| formula | functional | remark | result |
|---|---|---|---|
| NaNbxSb1−xO3 (x = 0.5)/SrZrO3 interface, (001) orientation, at the in-plane lattice constant of PrScO3 | an ML model of a dielectric-dependent hybrid + spin-orbit coupling | this method failed a lab check | conduction band lineup (SrZrO3 measured from NaNb0.5Sb0.5O3) 1.62 eV |
| NaTaO3/YIn0.5Lu0.5O3 on SrTiO3(001) | an ML model of a dielectric-dependent hybrid + spin-orbit coupling | this method failed a lab check | conduction band lineup (YIn0.5Lu0.5O3 measured from NaTaO3) 2.09 eV |
| AgTaxNb1−xO3 (x = 0.25)/LaScO3 interface, (001) orientation, at the in-plane lattice constant of SrTiO3 | an ML model of a dielectric-dependent hybrid + spin-orbit coupling | this method failed a lab check | conduction band lineup (LaScO3 measured from AgTa0.25Nb0.75O3) 3.10 eV |
| KxNa1−xNbO3 (x = 0.5)/PbGeO3 interface, (001) orientation, at the in-plane lattice constant of SrTiO3 | an ML model of a dielectric-dependent hybrid + spin-orbit coupling | this method failed a lab check | conduction band lineup (PbGeO3 measured from K0.5Na0.5NbO3) -1.43 eV |
| NaTaxSb1−xO3 (x = 0.5)/YAlxIn1−xO3 (x = 0.25) interface, (001) orientation, at the in-plane lattice constant of LSAT | an ML model of a dielectric-dependent hybrid + spin-orbit coupling | this method failed a lab check | conduction band lineup (YAl0.25In0.75O3 measured from NaTa0.5Sb0.5O3) 0.66 eV |
| SrZrO3/KNbO3 interface, (001) orientation, at the in-plane lattice constant of Ba0.5Ca0.5TiO3 | an ML model of a dielectric-dependent hybrid + spin-orbit coupling | this method failed a lab check | conduction band lineup (KNbO3 measured from SrZrO3) -2.57 eV |
| β-AlxIn1−xGaO3 (x = 0.5)/β-(AlxGa1−x)2O3 (x = 0.125) interface, (010) orientation, at the in-plane lattice constant of β-AlGaO3 | an ML model of a dielectric-dependent hybrid + spin-orbit coupling | this method failed a lab check | conduction band lineup (β-Al0.25Ga1.75O3 measured from β-Al0.5In0.5GaO3) 0.47 eV |
| β-AlxIn1−xGaO3 (x = 0.75)/β-Al1.5In0.25Ga0.25O3 interface, (001) orientation, at the in-plane lattice constant of β-Ga2O3 | an ML model of a dielectric-dependent hybrid + spin-orbit coupling | this method failed a lab check | conduction band lineup (β-Al1.5In0.25Ga0.25O3 measured from β-Al0.75In0.25GaO3) 0.43 eV |
| β-AlxIn1−xGaO3 (x = 0.5)/β-AlInxGa1−xO3 (x = 0.25) interface, (010) orientation, at the in-plane lattice constant of β-Ga2O3 | an ML model of a dielectric-dependent hybrid + spin-orbit coupling | this method failed a lab check | conduction band lineup (β-AlIn0.25Ga0.75O3 measured from β-Al0.5In0.5GaO3) 0.75 eV |
| LaAl0.75Lu0.25O3/AgNbO3 on Ba0.5Pb0.5SnO3(001) | an ML model of a dielectric-dependent hybrid + spin-orbit coupling | this method failed a lab check | conduction band lineup (AgNbO3 measured from LaAl0.75Lu0.25O3) -3.09 eV |
| SrZr0.25Sn0.75O3/Ba0.5Pb0.5TiO3 on NdScO3(001) | an ML model of a dielectric-dependent hybrid + spin-orbit coupling | this method failed a lab check | conduction band lineup (Ba0.5Pb0.5TiO3 measured from SrZr0.25Sn0.75O3) -1.45 eV |
| KTaxNb1−xO3 (x = 0.25)/YInO3 interface, (001) orientation, at the in-plane lattice constant of NdGaO3 | an ML model of a dielectric-dependent hybrid + spin-orbit coupling | this method failed a lab check | conduction band lineup (YInO3 measured from KTa0.25Nb0.75O3) 2.10 eV |